# Estimates from a network trained on simulations for known or invented materials (not simulated directly)

When Sb(0001) on top of MgO2H2(0001) is calculated with ML-r²SCAN+rVV10 with HSE06 band edges (remark: this method failed a lab check), the n-type SBH is 4.96 eV. When ZrGe2(010) on top of Sn2S3(101) is calculated with ML-r²SCAN+rVV10 with HSE06 band edges (remark: this method failed a lab check), the n-type SBH is 0.41 eV. We ran ML-r²SCAN+rVV10 with HSE06 band edges on Sn(110) on top of AgScO2(01-12) (remark: this method failed a lab check) and found that its n-type SBH is 1.23 eV. We ran ML-r²SCAN+rVV10 with HSE06 band edges on P4/mmm Ba2Nb5O9(001) on I-42d AgGaSe2(101) (remark: this method failed a lab check) and found that its n-type SBH is 0.11 eV. We ran ML-r²SCAN+rVV10 with HSE06 band edges on Na(110) on top of cubic ZnS(110) (remark: this method failed a lab check) and found that its n-type SBH is 1.01 eV. We ran ML-r²SCAN+rVV10 with HSE06 band edges on Im-3m V(110) on P21/c LaVO4(001) (remark: this method failed a lab check) and found that its n-type SBH is 0.74 eV. We ran ML-r²SCAN+rVV10 with HSE06 band edges on Ir(100) on top of MgCN2(11-20), coincidence cell 2 (remark: this method failed a lab check) and found that its n-type SBH is 2.73 eV. We ran ML-r²SCAN+rVV10 with HSE06 band edges on Pm-3m MgPd(110) on R-3c NdAlO3(10-14) (remark: this method failed a lab check; 4f levels left out) and found that its n-type SBH is 1.48 eV. We ran ML-r²SCAN+rVV10 with HSE06 band edges on NdZn(111) on top of GeAsSe(001) (remark: this method failed a lab check; 4f levels left out) and found that its n-type SBH is 1.22 eV. When IrO2(101) on top of CaGa2As2(11-20) is calculated with ML-r²SCAN+rVV10 with HSE06 band edges (remark: this method failed a lab check), the n-type SBH is 0.86 eV. When YGe(001) on top of hexagonal MoTe2(0001) is calculated with ML-r²SCAN+rVV10 with HSE06 band edges (remark: this method failed a lab check), the n-type SBH is 0.23 eV. When VRh3(100) on top of LiH(100) is calculated with ML-r²SCAN+rVV10 with HSE06 band edges (remark: this method failed a lab check), the n-type SBH is 0.52 eV. We ran ML-r²SCAN+rVV10 with HSE06 band edges on Ni2In3(10-10) on top of Bi2O2Se(103) (remark: this method failed a lab check) and found that its n-type SBH is -0.40 eV. When Ta2C(01-11) on top of Ag2MoO4(110) is calculated with ML-r²SCAN+rVV10 with HSE06 band edges (remark: this method failed a lab check), the n-type SBH is 1.59 eV. We ran ML-r²SCAN+rVV10 with HSE06 band edges on P6/mmm ThIr5(11-21) on F-43m BeTe(100) (remark: this method failed a lab check) and found that its n-type SBH is 1.87 eV. We ran ML-r²SCAN+rVV10 with HSE06 band edges on HoTl(110) on top of Ba3In2O6(001) (remark: this method failed a lab check; 4f levels left out) and found that its n-type SBH is -0.42 eV. When P4/mmm FePt(100) on Pa-3 RuSe2(100) is calculated with ML-r²SCAN+rVV10 with HSE06 band edges (remark: this method failed a lab check), the n-type SBH is -0.10 eV. We ran ML-r²SCAN+rVV10 with HSE06 band edges on LaPt2(110) on top of NdScO3(100), coincidence cell 2 (remark: this method failed a lab check; 4f levels left out) and found that its n-type SBH is 2.35 eV. When TiSb2(110) on top of Sr2Ta2O7(010) is calculated with ML-r²SCAN+rVV10 with HSE06 band edges (remark: this method failed a lab check), the n-type SBH is 0.13 eV. We ran ML-r²SCAN+rVV10 with HSE06 band edges on Zr5Te4(110) on top of SmSI(0001) (remark: this method failed a lab check; 4f levels left out) and found that its n-type SBH is 0.28 eV. We ran ML-r²SCAN+rVV10 with HSE06 band edges on Au(111) on top of SnO2(100) (remark: this method failed a lab check) and found that its n-type SBH is -0.22 eV. We ran ML-r²SCAN+rVV10 with HSE06 band edges on ScB2(10-11) on top of BeO2H2(001) (remark: this method failed a lab check) and found that its n-type SBH is 2.03 eV. We ran ML-r²SCAN+rVV10 with HSE06 band edges on Cu2GeTe3(010) on top of HfSiO4(110), coincidence cell 2 (remark: this method failed a lab check) and found that its n-type SBH is 2.55 eV. We ran ML-r²SCAN+rVV10 with HSE06 band edges on WP2(111) on top of BaHfN2(001) (remark: this method failed a lab check) and found that its n-type SBH is 1.19 eV. We ran ML-r²SCAN+rVV10 with HSE06 band edges on P63/mmc Mg(0001) on Pmc21 AlGaN2(110) [wurtzite (10-10)], fit 2 (remark: this method failed a lab check) and found that its n-type SBH is 1.89 eV. We ran ML-r²SCAN+rVV10 with HSE06 band edges on Co2MnGa(110) on top of Cu2O(110) (remark: this method failed a lab check) and found that its n-type SBH is 0.96 eV. We ran ML-r²SCAN+rVV10 with HSE06 band edges on PdSb2(100) on top of trigonal SiO2(10-10), coincidence cell 4 (remark: this method failed a lab check) and found that its n-type SBH is 3.84 eV. When Nb2AlC(0001) on top of BaZnF4(110) is calculated with ML-r²SCAN+rVV10 with HSE06 band edges (remark: this method failed a lab check), the n-type SBH is 2.01 eV. We ran ML-r²SCAN+rVV10 with HSE06 band edges on TiIr3(100) on top of hexagonal MoTe2(0001) (remark: this method failed a lab check) and found that its n-type SBH is 0.43 eV. When Ta2C(10-10) on top of CdGeAs2(110) is calculated with ML-r²SCAN+rVV10 with HSE06 band edges (remark: this method failed a lab check), the n-type SBH is 0.04 eV. We ran ML-r²SCAN+rVV10 with HSE06 band edges on CoPt(100) on top of AlF3(01-12) (remark: this method failed a lab check) and found that its n-type SBH is 2.40 eV. We ran ML-r²SCAN+rVV10 with HSE06 band edges on Fm-3m Pt(110) on Fm-3m Rb2S(111) (remark: this method failed a lab check) and found that its n-type SBH is 0.51 eV.